YSbSe3 in P21/m, Te on Sb's site
functional: ML-r²SCAN+rVV10 with HSE06 band edges
remark: further charges may be stable
(0/−1) level relative to the valence band maximum: 0.7 eV

NZP-type SrZr4(PO4)6, Li at the Sr position
functional: ML-r²SCAN with HSE06 band edges
remark: further charges may be stable
(0/−1) level relative to the valence band maximum: 1.5 eV

gadolinium aluminate in R-3c, #167, Al-on-Gd antisite defect
functional: ML-r²SCAN with HSE06 band edges
remark: further charges may be stable
(0/−1) level relative to the valence band maximum: 5.5 eV

Na2LiMg9As7 in P4/mmm, #123, As interstitial
functional: ML-HSE06
remark: further charges may be stable
(0/−1) level relative to the valence band maximum: 0.9 eV

K2TcN3 in P2, #3, Al at the Tc position
functional: ML-r²SCAN with HSE06 band edges
remark: further charges may be stable
(0/−1) level relative to the valence band maximum: 1.5 eV

Tl6UO6 in R-3, #148, N at the O position
functional: ML-r²SCAN with HSE06 band edges
remark: further charges may be stable
(0/−1) level relative to the valence band maximum: 0.6 eV

Cu15AuB16S32 in P-4, #81, B-on-S antisite defect
functional: ML-r²SCAN+rVV10 with HSE06 band edges
remark: further charges may be stable
(0/−1) level relative to the valence band maximum: 0.8 eV

B8H4F3N in P2_1/c, #14, O at the F position
functional: ML-r²SCAN+rVV10 with HSE06 band edges
remark: further charges may be stable
(0/−1) level relative to the valence band maximum: 2.0 eV